Neural-network predictions for known or invented materials (not first-principles results).

compound	symmetry	case	method	remark	result
ordered Hf1.5Zr0.5B2O7	P-1	Hf-site vacancy	ML-r²SCAN with HSE06 band edges	further charges may be stable	trap level Et − Ev (0/1-) 1.53 eV
amorphous Se45Ge34Sb16Si5	-	-	ML-r²SCAN+D3	a learned potential made the glass	estimated Eg excluding tail states 1.31 eV
Ti3AlC(100) [Pm-3m] on CdSiAs2(110) [I-42d]	-	-	ML-r²SCAN+rVV10 with HSE06 band edges	this method failed a lab check	n-type Schottky barrier 0.57 eV
P solute in Cu at 750 K	-	-	ML-r2SCAN	-	free energy of solute segregation to grain boundaries -0.84 eV
Cu6In	P6_3/m	(10-11) surface	ML-RPBE	-	C adsorption energy (RPBE) 3.39 eV
Mo3Ru on top of HfSiO4, with 4.5 interfacial O atoms per nm²	-	-	ML-r2SCAN	a learned potential made the glass	work of separation W_sep without relaxation 1.70 J m-2
Cr2Ta2O11	P-3c1	-	ML-r²SCAN+U	-	average electron effective mass 1.75 m_0
MoF4	Fdd2	-	ML-r²SCAN+U+rVV10	-	bulk modulus 30.8 GPa
Ba10Na2Sn3Se10S15	P2_1/c	-	ML-r²SCAN+rVV10	-	bulk modulus 35.2 GPa
GaAlSb2	R3m	Mn on Ga's site	ML-r²SCAN+rVV10 with HSE06 band edges	further charges may be stable	trap level Et − Ev (1+/0) 0.01 eV
Ca4SnAs4	P2_12_12_1	(012) surface	ML-r²SCAN+rVV10	-	surface energy per unit area 0.83 J m-2
amorphous Se79Si11Ge10	-	-	ML-r²SCAN with HSE06's shift	a learned potential made the glass; this method failed a lab check	estimated optical band gap (Tauc) 1.72 eV
V2CAs2	R-3m	-	ML-r²SCAN, quasi-harmonic to first order	-	r2SCAN-calculated average linear thermal expansivity at T = 300 K 11.2 10⁻⁶/K
GaN covered by Hf2Yb2S7	-	-	ML-r²SCAN with hybrid band edges	a learned potential made the glass; this method failed a lab check	conduction band discontinuity (Hf2Yb2S7 minus GaN) 1.00 eV
C4H7S8NaO3	P-1	-	ML-r²SCAN+rVV10	-	average electron effective mass 4.6 m_0
K2SmC2S7	C2	(20-1) surface, from the bulk band edges	ML-r²SCAN+rVV10	4f levels left out	ionization potential 5.30 eV
dibarium germanate (Ba2GeO4)	Pnma	(001) surface	ML-r2SCAN	-	surface energy per unit area 0.63 J m-2
Pt2Rh3As	R-3m	-	ML-r2SCAN	-	plasma energy ħω_p 5.31 eV
Mg2BrCl3	R-3m	-	ML-r²SCAN+rVV10	-	average electron effective mass 0.37 m_0
gallium monosulfide (GaS)	P-62c	I substitutional on S	ML-r²SCAN with HSE06 band edges	further charges may be stable	trap level Et − Ev (1+/0) 1.83 eV
TaNbRhAu	P4mm	-	ML-r2SCAN	-	intrinsic resistivity at 300 K 19.5 uOhm cm
AlP(110) with a CoSn2 overlayer	-	-	ML-r2SCAN	-	specific interfacial energy 0.96 J m-2
YMo4N5	P2/c	-	ML-r2SCAN	-	bulk modulus 282 GPa
Sn3Co on top of HfO2	-	-	ML-r2SCAN	a learned potential made the glass	work of separation W_sep without relaxation 0.37 J m-2
Cu2CdGeTe2Se2	C2	(20-1) surface, from the bulk band edges	ML-HSE06	-	ionization potential 5.45 eV
TiTaSi2Sb2	P4mm	-	ML-HSE06	-	estimated band gap 0.00 eV
amorphous WO3-La2O3-In2O3 (molar ratio 63.9:21.1:15)	-	-	ML-r²SCAN+rVV10	a learned potential made the glass	E 57 GPa
Rh2O3(010) [Pbcn]/KH(110) [Fm-3m] heterojunction	-	-	ML-r²SCAN+rVV10 with HSE06 band edges	-	valence band offset of Rh2O3 with respect to KH 1.30 eV
amorphous Ge43Te32As25	-	-	ML-r²SCAN+rVV10	a learned potential made the glass	E 34.3 GPa
MgNi2O4	P2/c	-	ML-HSE06	-	electronic dielectric constant 5.49
amorphous SrO-ZrO2 (molar ratio 62:38)	-	-	ML-r²SCAN+rVV10	a learned potential made the glass	gravimetric density 4.72 g cm⁻³
Zr2In2Ni13Sb2As7	Pmmm	(123) surface	ML-BEEF-vdW, on RPBE's structures	-	O adsorption energy (BEEF-vdW) -0.61 eV